Surrogate-model predictions

compound & theory & remark & work of separation [J/m²] \\
\hline
cubic PaAs(100)/orthorhombic AuSn$_{4}$(010) interface & estimated r²SCAN+rVV10 & - & 1.4 \\
Ni(001)–Al-terminated AlB$_{2}$(0001) (aluminium diboride structure) interface & estimated r²SCAN+rVV10 & this method has passed no lab check, and failed one on pairs that react & 5.2 \\
Fe(110) on PdSi(111) (MnP structure) & estimated r²SCAN+rVV10 & this method has passed no lab check, and failed one on pairs that react & 3.7 \\
cubic Li(100)/SiC(100) [F$\bar{4}$3m] interface & estimated r²SCAN+rVV10 & this method failed a lab check: work of separation & 3.7 \\
cubic Na(110)/cubic AgBr(110) interface & estimated r²SCAN+rVV10 & this method failed a lab check: work of separation & 0.9 \\
Co(0001)–C-terminated Ti$_{3}$AlC(111) (antiperovskite structure) interface & estimated r²SCAN+rVV10 & this method has passed no lab check, and failed one on pairs that react & 4.5 \\
Pnma Ni2Si(101) on Pnma Ni2Ge(101) & estimated r²SCAN+rVV10 & - & 4.3 \\
Ni(111)–Li$_{2}$O(110) (antifluorite structure) interface & estimated r²SCAN+rVV10 & this method failed a lab check: a work of adhesion's change between two substrates & 1.4 \\
cubic ThRh$_{3}$(100)/cubic Au(111) interface & estimated r²SCAN+rVV10 & - & 3.2 \\
R-3m LaCuO2(01-12) on P21/m ZrSe3(101) & estimated r²SCAN+rVV10 & - & 0.6 \\
orthorhombic LaRh(010)/cubic Ti$_{3}$AlC(100) interface & estimated r²SCAN+rVV10 & - & 2.8 \\
cubic Cu(100)/cubic BeSe(111)A interface & estimated r²SCAN+rVV10 & this method failed a lab check: work of separation & 1.3 \\
Fm-3m ZrC(100) on Pna21 ZnGeN2(100) & estimated r²SCAN+rVV10 & this method failed a lab check: work of separation & 2.1 \\
CuZn(110) on PbF2(110) (fluorite structure) & estimated r²SCAN+rVV10 & this method failed a lab check: a work of adhesion's change between two substrates & 0.5 \\
hexagonal TaSi$_{2}$(0001)/hexagonal CdS(0001)B interface & estimated r²SCAN+rVV10 & this method failed a lab check: work of separation & 1.5 \\
cubic CdTe(111)A/rhombohedral Sr$_{3}$P$_{2}$O$_{8}$(0001) interface & estimated r²SCAN+rVV10 & - & 0.4 \\
I41/amd Mo2N(101) on P63/mmc Ti2GaC(0001) & estimated r²SCAN+rVV10 & - & 4.4 \\
Im-3m Na(100) on Fm-3m LaH2(111) & estimated r²SCAN+rVV10 & - & 0.5 \\
cubic TiC(100)/orthorhombic Ga(111) interface & estimated r²SCAN+rVV10 & - & 1.7 \\
orthorhombic Cr$_{3}$C(011)/cubic Cu(100) interface & estimated r²SCAN+rVV10 & - & 3.8 \\
tetragonal In(110)/trigonal SrSb$_{2}$O$_{6}$(10$\bar{1}$2) interface & estimated r²SCAN+rVV10 & this method failed a lab check: work of separation & 1.3 \\
triclinic Mg$_{2}$V$_{2}$O$_{7}$(001)/hexagonal MoS$_{2}$(0001) interface & estimated r²SCAN+rVV10 & - & 0.3 \\
Fm-3m TiN(100) on I-42d CuPN2(101) & estimated r²SCAN+rVV10 & this method failed a lab check: work of separation & 2.1 \\
Pm-3m HoRh(110) on P21/c MoO2(10-1) & estimated r²SCAN+rVV10 & - & 2.8 \\
cubic Ti$_{3}$AlC(100)/cubic BaZrO$_{3}$(100) interface & estimated r²SCAN+rVV10 & this method failed a lab check: work of separation & 3.4 \\
cubic Mo$_{3}$Ge(100)/cubic Al(110) interface & estimated r²SCAN+rVV10 & - & 3.9 \\
P63/mmc Sm(0001) on Pm-3m BaMoO3(111) & estimated r²SCAN+rVV10 & - & 3.1 \\
Im-3m Fe(111) on R-3m RbLuSe2(0001) & estimated r²SCAN+rVV10 & this method failed a lab check: work of separation & 0.1 \\
cubic TiW(111) [bcc (111)]/tetragonal CaO$_{2}$(001) interface & estimated r²SCAN+rVV10 & this method failed a lab check: work of separation & 9.3 \\
P63mc CuI(10-10) on Fm-3m PbS(111) & estimated r²SCAN+rVV10 & - & 0.3 \\
Ce(111)–PbWO$_{4}$(001) (scheelite structure) interface & estimated r²SCAN+rVV10 & this method failed a lab check: a work of adhesion's change between two substrates & 1.4 \\